In place of calculations or measurements, all entries below give a machine-learned model's estimate of what the named method would yield. Some random noise has been added.

Applied to the 1NN complex of Zn occupying one Zr site with substitutional Pd on the Zr site in ZrO2, ML-estimated HSE06 gives the complex binding energy (sum of the two neutral formation energies minus that of the neutral pair) as 0.8 eV.
Based on ML-estimated HSE06, the pair binding energy for interstitial Co and one Na atom in an interstitial position on neighbouring sites in InP (remark: all defects neutral) is estimated at 1.3 eV.
Note that the ML-estimated HSE06 binding energy (neutral pair relative to its separate neutral parts, positive if bound) for Bi on the O sublattice adjacent to the vanadium interstitial in SnO2 is 0.67 eV.
If ML-estimated HSE06 is used for an adsorbed F atom next to one N atom in place of a host Mo atom in monolayer MoTe2, the resulting pair binding energy (neutral charge states, negative if unbound) is 1.1 eV.
For the binding energy (cost of moving the two defects far apart, all species neutral) of AlN with a single Zr interstitial sitting right next to S at a site normally held by N, ML-estimated HSE06 yields about -0.37 eV.
Turning to CdTe (F-43m) containing one B atom in place of a host Cd atom and an extra N atom between lattice sites as nearest neighbours, the ML-estimated HSE06 neutral complex binding energy amounts to 3.32 eV.
We consider α-quartz SiO2 with the Ba-on-Si substitution sitting right next to the Si monovacancy, for which the ML-estimated HSE06 complex binding energy (sum of the two neutral formation energies minus that of the neutral pair) is about 3.61 eV.
If ML-estimated HSE06 is used for one Zr atom in place of a host La atom paired with the Al_i defect at nearest-neighbour distance in hexagonal La2O3, the resulting pair binding energy (energy of the isolated neutral defects minus that of the neutral pair) is 0.2 eV.
Note on Na on the Si sublattice immediately neighbouring one P atom in place of a host C atom in 3C-SiC: defect binding energy (pair and separate parts all uncharged, positive means bound) with ML-estimated HSE06 is 2.1 eV.
Question: For the Si-on-W substitution immediately neighbouring an adsorbed Cu atom in monolayer WS2, what is the complex binding energy (sum of the two neutral formation energies minus that of the neutral pair) in ML-estimated HSE06? Answer: 2.5 eV.
ML-estimated HSE06 neutral binding energy (referenced to the two isolated neutral defects, positive if pairing is favoured) for bulk 2H-WS2 with a single Sb atom replacing S sitting right next to an interstitial W atom: 2.7 eV.
The binding energy (cost of moving the two defects far apart, all species neutral) obtained with ML-estimated HSE06 for the Ru-on-Si substitution as a nearest neighbour of a vacant C site in SiC (F-43m) is 3.5 eV.
Here the neutral-state binding energy for a defect pair in tetragonal SrTiO3 with a single Co interstitial next to the Li-on-Ti substitution is given by ML-estimated HSE06 as 5.20 eV.
